Estimated by a model fitted to DFT

Calculations on As migration by the vacancy mechanism in HfO2 (P21/c) (monoclinic, on O's site, paired with a vacancy of O, charge -1) with ML-predicted HSE06 yield a migration barrier of 3.33 eV.